{"formula": "Fe67Mg7P26 amorphous alloy (at.%)", "xc": "ML-r²SCAN", "remark": "a learned potential made the glass; the modulus is about 15% above a fully relaxed glass's", "Young's modulus [GPa]": 139}
{"formula": "amorphous Si41Al30B29 oxynitride with 6% N", "xc": "ML-r2SCAN+rVV10", "remark": "a learned potential made the glass", "Young's modulus [GPa]": 71}
{"formula": "a-Si0.66B0.27Ba0.07O0.95N0.56", "xc": "ML-r2SCAN+rVV10", "remark": "a learned potential made the glass", "Young's modulus [GPa]": 89}
{"formula": "a-(Ta2O5)0.37(HfO2)0.519(Nb2O5)0.059(La2O3)0.052", "xc": "ML-r2SCAN+rVV10", "remark": "a learned potential made the glass", "Young's modulus [GPa]": 104}
{"formula": "Zr71Zn29 amorphous alloy (at.%)", "xc": "ML-r²SCAN", "remark": "a learned potential made the glass; the modulus is about 15% above a fully relaxed glass's", "Young's modulus [GPa]": 75}
{"formula": "amorphous Sb16Si19Te65", "xc": "ML-r2SCAN+rVV10", "remark": "a learned potential made the glass", "Young's modulus [GPa]": 17.9}
{"formula": "a-C69Si17B14 (density 2.455 g/cm³)", "xc": "ML-r2SCAN+rVV10", "remark": "a learned potential made the glass", "Young's modulus [GPa]": 247}
{"formula": "amorphous Si66N34 at 2.558 g/cm³", "xc": "ML-r2SCAN+rVV10", "remark": "a learned potential made the glass", "Young's modulus [GPa]": 162}